Estimates, from a fitted model

For each compound: ML-estimated E_g [electron volts]; ML-estimated thermal conductivity [W/(m K)]; ML-estimated formation enthalpy [eV/at.]; ML-estimated melting point [K]; ML-estimated highest phonon frequency [cm⁻¹]
S6 Te1 Zn3 is 2.19 1.2 -0.57 980 409
SmMnTeO6 is 1.87 3.5 -2.3 1700 706
I18 Na1 Rb2 Sc1 Te3 is 1.58 0.36 -0.67 640 206
Rb2AuBr5 is 1.69 0.46 -1.1 650 239
Na0.97Ag0.03LiTe is 2.88 1.6 -1.1 1100 317
Tl2InGa0.98Al0.02Te4 is 0.90 0.44 -0.41 990 231
Al2 Se12 Sr5 Zr2 is 2.01 0.67 -1.8 1500 371
Yb2InVO7 (space group Fd-3m) is 3.21 2.3 -3.0 2000 811